GaSiO2 (P-6m2)
functional: ML-r2SCAN meta-GGA
predicted bandgap: 0.00 eV

Fr₂MnI₂Br₂ (I4/mmm, No. 139)
functional: ML-r²SCAN+rVV10
predicted bandgap: 3.23 eV

YNiP₂ (Pnma, No. 62)
functional: ML-r2SCAN meta-GGA
predicted bandgap: 0.00 eV

Co₅Zn₄Ga (P4/mmm, No. 123)
functional: ML-r2SCAN meta-GGA
predicted bandgap: 0.00 eV